Learned estimates of DFT results for known or invented materials (not first-principles results)

Formula  Space group  Method  Result
Mg₂AgGeSe₄  #121  ML-r²SCAN+rVV10  E_coh (SOC) 3.39 eV per atom
Sn₂Be₃K₂S₈  #8  ML-r²SCAN+rVV10 shifted to the HSE06 gap  optical birefringence at 589 nm 0.109
Ru₆Nb₅Li  #71  ML-r²SCAN  imaginary part of the interband dielectric function at 0.75 eV 48.0
ScNa₃F₆  #165  ML-r²SCAN shifted to the HSE06 gap  direct absorption onset at α = 10 μm⁻¹ 9.78 eV